Machine-learning estimates, not calculations

I41/amd Sn(110) on Fm-3m Co2MnSn(110) / estimated r2SCAN+rVV10 / work per unit area to separate the interface into two free surfaces 2.15 J/m2
CrB-type nickel monoboride (010)/half-Heusler yttrium platinum antimonide (100) / estimated r2SCAN+rVV10 (remark: this method failed a lab check: work of separation) / work per unit area to separate the interface into two free surfaces 2.31 J/m2
tetragonal bismuth oxyselenide (101)/trigonal BaMg2P2(0001) / estimated r2SCAN+rVV10 / work per unit area to separate the interface into two free surfaces 0.99 J/m2
Pm-3m HoHg(110) on Fm-3m HfB12(110) / estimated r2SCAN+rVV10 / work per unit area to separate the interface into two free surfaces 3.52 J/m2
tetragonal lead chlorofluoride (001)/orthorhombic indium oxyfluoride (101) / estimated r2SCAN+rVV10 / work per unit area to separate the interface into two free surfaces 0.45 J/m2
L12 ThRh3(110)/hexagonal tungsten mononitride (10-10) / estimated r2SCAN+rVV10 / work per unit area to separate the interface into two free surfaces 2.87 J/m2
cubic zinc sulfide (110)/monoclinic hafnium triselenide (10-1) / estimated r2SCAN+rVV10 / work per unit area to separate the interface into two free surfaces 0.48 J/m2
orthorhombic copper germanium telluride (121)/monoclinic CaGa4O7(100) / estimated r2SCAN+rVV10 (remark: this method failed a lab check: work of separation) / work per unit area to separate the interface into two free surfaces 0.97 J/m2
B1 terbium monotelluride (100)/trigonal Ti3O(0001) / estimated r2SCAN+rVV10 / work per unit area to separate the interface into two free surfaces 2.13 J/m2
hexagonal magnesium(0001)/cubic gallium antimonide (111)A / estimated r2SCAN+rVV10 (remark: this method failed a lab check: work of separation) / work per unit area to separate the interface into two free surfaces 0.95 J/m2
strontium(001)/C-terminated tungsten carbide (0001) / estimated r2SCAN+rVV10 (remark: this method has passed no lab check, and failed one on pairs that react) / reversible work per unit area to separate the interface into two free surfaces 3.06 J/m2
cubic ZrRu(111)/cubic sodium chloride (100) / estimated r2SCAN+rVV10 (remark: this method failed a lab check: work of separation) / work per unit area to separate the interface into two free surfaces 0.76 J/m2
cubic ScPd3(100)/orthorhombic Ru2Si(001) / estimated r2SCAN+rVV10 / work per unit area to separate the interface into two free surfaces 3.68 J/m2
I4/mmm Y2BiO2(001) on Pm-3m LaAlO3(100) / estimated r2SCAN+rVV10 (remark: this method failed a lab check: work of separation) / work per unit area to separate the interface into two free surfaces 2.73 J/m2
Pm-3m TbMg(111) on P63/mmc MoS2(0001) / estimated r2SCAN+rVV10 (remark: this method failed a lab check: work of separation) / work per unit area to separate the interface into two free surfaces 1.71 J/m2
rock-salt niobium nitride (100)/cubic zinc telluride (110) / estimated r2SCAN+rVV10 (remark: this method failed a lab check: work of separation) / work per unit area to separate the interface into two free surfaces 0.72 J/m2
cubic LaMg(110)/hexagonal cadmium(10-10) / estimated r2SCAN+rVV10 / work per unit area to separate the interface into two free surfaces 1.75 J/m2
P63/mmc Ti2InN(0001) on Pnnm FeAs2(001) / estimated r2SCAN+rVV10 (remark: this method failed a lab check: work of separation) / work per unit area to separate the interface into two free surfaces 4.61 J/m2
A15 trichromium silicide (111)/rhombohedral arsenic(0001) / estimated r2SCAN+rVV10 / work per unit area to separate the interface into two free surfaces 2.9 J/m2
fcc copper(111)/P-Ti3AlC(111) / estimated r2SCAN+rVV10 / work per unit area to separate the interface into two free surfaces 3.73 J/m2
body-centered cubic tantalum(110)/tetragonal zinc germanium arsenide (110) / estimated r2SCAN+rVV10 (remark: this method failed a lab check: work of separation) / work per unit area to separate the interface into two free surfaces 2.86 J/m2
orthorhombic cobalt monoboride (001)/cubic V3Sn(100) / estimated r2SCAN+rVV10 / work per unit area to separate the interface into two free surfaces 4.97 J/m2
rutile-type iridium oxide (101)/full-Heusler Co2FeAl(111) / estimated r2SCAN+rVV10 / work per unit area to separate the interface into two free surfaces 3.65 J/m2
Pnma Cr3C(010) on Im-3m W(110) / estimated r2SCAN+rVV10 / work per unit area to separate the interface into two free surfaces 6.23 J/m2
lanthanum(001)/ditantalum silicide (112) / estimated r2SCAN+rVV10 (remark: this method has passed no lab check, and failed one on pairs that react) / reversible work per unit area to separate the interface into two free surfaces 2.77 J/m2
cubic cobalt aluminide (100)/hexagonal vanadium aluminum carbide (0001) / estimated r2SCAN+rVV10 / work per unit area to separate the interface into two free surfaces 5.85 J/m2
tetragonal CoPt(101)/zinc-blende boron nitride (110) / estimated r2SCAN+rVV10 (remark: this method failed a lab check: work of separation) / work per unit area to separate the interface into two free surfaces 1.53 J/m2
Imm2 Cu2SnTe3(010) on Cccm SrGa2Te4(010) / estimated r2SCAN+rVV10 (remark: this method failed a lab check: work of separation) / work per unit area to separate the interface into two free surfaces 0.41 J/m2
rhombohedral antimony(01-15)/CrB-type tantalum monoboride (010) / estimated r2SCAN+rVV10 / work per unit area to separate the interface into two free surfaces 3.17 J/m2
hexagonal technetium(0001)/orthorhombic Sr2Sn(001) / estimated r2SCAN+rVV10 (remark: this method failed a lab check: work of separation) / work per unit area to separate the interface into two free surfaces 1.93 J/m2
tetragonal Zr3GeO8(101)/cubic ScPdSb(110) / estimated r2SCAN+rVV10 / work per unit area to separate the interface into two free surfaces 1.89 J/m2
tetragonal V3B2(201)/fcc copper(100) / estimated r2SCAN+rVV10 / work per unit area to separate the interface into two free surfaces 3.91 J/m2